Estimated by a model fitted to DFT

We ran ML-estimated HSE06 on the nearest-neighbour pair of B at a site normally held by Hf and the Li-on-Hf substitution in HfO2 (Pca21) and found that its binding energy (positive if they attract) (Fermi level at mid-gap) is 0.15 eV.